Q: What does ML-DFT-r2SCAN give for Hf$_4$VO$_8$ in Pmmn?
A: The energy change from FM to the most stable non-FM ordering is -30 meV per magnetic atom.

Q: What does ML-DFT-r2SCAN give for FeGe$_4$Se$_5$ in I4?
A: The m$_h$* along c is 1.85 m0.

Task: estimate the ML-r2SCAN+rVV10 shifted to the HSE06 gap result for K$_3$CdGe$_2$Br$_9$ in P-3m1.
Answer: predicted absorption threshold measured from the band-gap energy 0.639 eV

Q: What does ML-DFT-r2SCAN give for Li$_4$Sc$_4$CrIn$_2$O$_{14}$ in P1?
A: The width of the largest phonon bandgap is 6 cm⁻¹.

Q: What does ML-DFT-r2SCAN give for TiV$_2$W$_2$ in P1?
A: The average volume per atom is 15.0 A^3/atom.

Task: estimate the ML-DFT-r2SCAN result for L21 Co$_2$TaAl.
Answer: real part of the dielectric constant at a wavelength of 633 nm 21.9

Q: What does ML-DFT-r2SCAN give for Pd$_8$Cu$_2$Sr in C2/m?
A: The imaginary part of the dielectric constant due to interband transitions at 0.5 eV is 84.

Q: What does ML-DFT-r2SCAN give for Hf2Ge3 in Pmmn?
A: The Debye temperature θ$_D$ is 349 K.

Task: estimate the ML-DFT-r2SCAN result for VMg in Cmmm.
Answer: absorption cross section per particle volume (C$_{abs}$/V) for a small sphere immersed in water, 700 to 1350 nm 3.98 μm²/μm³

Q: What does ML-r2SCAN+rVV10 give for Ba$_3$BeUSe$_6$ in R-3c (at 300 kelvin)?
A: The constant-volume volumetric heat capacity ρc_v is 1.37 MJ/(m³ K).

Task: estimate the ML-DFT-r2SCAN result for YAg$_3$Se$_3$ in R-3.
Answer: electronic zero-frequency reflectivity R(0) 0.238

Q: What does ML-DFT-r2SCAN give for Ag$_5$Au$_3$ in I-4m2?
A: The elastic modulus c$_{12}$ is 100 GPa.

Q: What does ML-r2SCAN+rVV10 give for Rh(001) deposited on Pt$_2$Si(112)?
A: The equilibrium interface separation d$_{eq}$ is 1.91 Å.

Q: What does ML-r2SCAN+rVV10 give for P63/mmc Ta2AlC(0001) on C2/c Cu6Sn5(110)?
A: The shortest nearest-neighbor distance across the interface is 2.59 Å.

Q: What does ML-r2SCAN+rVV10 give for Zn2Ga2Se3S2 in P-3m1?
A: The universal anisotropy is 2.17.

Task: estimate the ML-DFT-r2SCAN result for Zr$_4$YAlC$_2$ in I4/m.
Answer: R(550 nm) 43.9 %